A fitted model's guesses (not simulated directly):

| Crystal | Symmetry | System | Theory | Remark | Result |
|---|---|---|---|---|---|
| BeAl$_4$As$_4$Se | #160 | at 300 K | ML-DFT-r2SCAN | - | heat capacity weighted anharmonic linewidth percent of frequency 0.3 |
| Sc$_4$Pd$_7$ | #21 | - | ML-DFT-r2SCAN | - | highest plasma frequency 3.5 eV |
| junction between In$_x$Ga$_{1-x}$As (x = 0.875) and InAs$_{1-x}$P$_x$ (x = 0.4375), strained to Ge$_{0.90625}$Sn$_{0.09375}$ (110) | - | - | ML-HSE06 + SOC | - | predicted second layer's gap 0.8 eV |
| Y$_4$CrIr$_5$ | #123 | - | ML-DFT-r2SCAN | - | absorption of a small sphere in water (700 to 1350 nm) 4.2 μm²/μm³ |
| Ba$_2$Fe$_2$Be$_2$N | #2 | - | ML-DFT-r2SCAN | - | Debye temperature 261 K |
| Y3As | P-6m2 | - | ML-DFT-r2SCAN | - | Debye temperature 282 K |
| TlGdSe$_2$ | #166 | - | ML-r²SCAN+rVV10 | - | formation energy with spin-orbit coupling -1.6 eV/atom |
| Li$_4$(OH)$_3$Br | #11 | - | ML-DFT-r2SCAN | - | mean longitudinal polar phonon 61 meV |
| ScYbSe$_3$ | #63 | - | ML-r²SCAN+rVV10 | - | mean interband ε2 from 800 to 2500 nm 7 |
| NiV$_2$MoO$_9$ | #12 | - | ML-DFT-r2SCAN | - | electron density of states mass 4 m_e |
| MgPdPt$_3$ | #11 | - | ML-DFT-r2SCAN | - | resistivity times mean free path along best axis 12 ×10⁻¹⁶ Ω m² |
| MoCr$_2$Rh | #225 | - | ML-DFT-r2SCAN | - | formation energy with spin-orbit coupling 0.1 eV/atom |
| KHg(SHfN)3 | P21/m | - | ML-DFT-HSE06 | - | predicted least direct gap with spin-orbit coupling 2.4 eV |
| CaZn3S4 | Pmn21 | - | ML-DFT-r2SCAN | - | cohesive energy 3.5 eV/atom |
| La$_2$ZrMn$_2$Rh$_2$O$_{10}$ | #14 | - | ML-DFT-r2SCAN | - | vibrational free energy (298 K) 30 meV/atom |
| C16H30Al2Br2O2 | P-1 | - | ML-DFT-HSE06 | - | predicted least direct gap 4.9 eV |
| amorphous Al67Si20B13 oxide | - | - | ML-r²SCAN+rVV10 | a learned potential made the glass | mean bond length 1.73 Å |
| Hf(SO$_4$)$_2$ (hafnium sulphate) | #14 | - | ML-DFT-r2SCAN | - | elastic constant (C66) 41 GPa |
| C$_5$Ag$_4$N$_2$O$_5$Pb | #14 | - | ML-r²SCAN+rVV10 | - | gap slope with pressure -68 meV/GPa |
| Sm$_3$O$_4$F | #166 | - | ML-r²SCAN+rVV10 shifted to the HSE06 gap | - | refractive index at 589 nm 2.0 |
| SrZnAl2O5 | C2 | - | ML-DFT-r2SCAN | - | mean longitudinal polar phonon 52 meV |
| Ga$_2$SbS$_4$ | #87 | - | ML-r²SCAN+rVV10 and PBEsol+U | - | highest polar longitudinal frequency 375 cm-1 |
| Fd-3m Si(100) on Fm-3m Ar(100) | - | - | ML-r²SCAN+rVV10 with HSE06 band edges | - | conduction offset (film less substrate) -3.5 eV |
| Li2ZnSnSe4 | I-4 | - | ML-DFT-r2SCAN | - | elastic constant (C13) 31 GPa |
| Sr2PO3N | Pnma | - | ML-DFT-r2SCAN | - | longitudinal sound speed 5.8 km/s |
| Li$_3$PSe$_2$S$_2$ | #31 | - | ML-DFT-r2SCAN | - | largest shear thickness coupling k2 4 % |
| AgCrV$_4$O$_{12}$ | #15 | - | ML-r²SCAN+U | - | largest atomic moment 2.4 μB |
| La$_2$SnNi$_2$ | #65 | - | ML-DFT-r2SCAN | - | plasmonic quality −ε1/ε2 at 633 nm 0.1 |
| LiCuSnS3 | I-4 | - | ML-r²SCAN+rVV10 | - | highest longitudinal phonon frequency at gamma 411 cm-1 |
| ScMg$_2$Te$_4$ | #12 | - | ML-r²SCAN+rVV10 | - | states at the Fermi level 0.39 per eV per atom |
| YSc3Fe2Au2 | Pmm2 | - | ML-DFT-r2SCAN | - | resistivity times mean free path along best axis 15 ×10⁻¹⁶ Ω m² |
| Zr$_2$RhIr | #63 | - | ML-DFT-r2SCAN | - | interband ε2 (0.5 eV) 46 |